Estimated by a model fitted to DFT

Compound; Case; Theory; Remark; 0/-2 level relative to the VBM [eV]
zinc-blende SiGe; substitutional Sn on the Ge site and a single O atom replacing Ge side by side, an ordered alloy; estimated HSE06; shallow levels aren't counted; 1.08